ML-r2SCAN gives ScMgGe2 [#123] an E-modulus of 64 GPa.